# Predictions of a model fitted to DFT

When neodymium oxyselenide (Nd$_2$O$_2$Se) (P$\bar{3}$m1, No. 164) is calculated with ML-r2SCAN meta-GGA, the zero-point energy correction is 43.7 meV per atom.